crystal	space group	case	functional	remark	result
TiW₇Si₁₃N₂₈	No. 146	P_Si defect	ML-DFT-HSE06	further charges may be stable	donor level (1+/0) above Ev 1.95 eV
ZnGa2Te4	I-42m	(103) surface	ML-r2SCAN+rVV10	-	E_vac − E_VBM 5.42 eV
NaNb2CoTe3N	P1	-	ML-DFT-PBEsol	-	bulk elastic modulus 55 GPa
FeSi(100) with a PbTe(110) overlayer	-	-	ML-r2SCAN+rVV10 with HSE06 band edges	-	valence-band offset (film minus the substrate) 0.17 eV